# Output of a DFT surrogate

When NiSn2F6 (nickel tin fluoride) in C2/c, No. 15 is calculated with ML-DFT-HSE06, the birefringence is 0.060. We ran ML-DFT-r2SCAN on intermetallic La2IrSn2 in C2/m, No. 12 and found that its colour CIELAB (L*) is 73.3. When intermetallic ScPdSn in Pnma, No. 62 is calculated with ML-DFT-r2SCAN, the daylight through a 10 nm film is 31.3 %. We ran ML-DFT-r2SCAN on La2Cd2O5 (lanthanum cadmium oxide) in P4_2/m, No. 84 (at T = 300 K) and found that its median speed (heat carriers) is 2.39 km/s.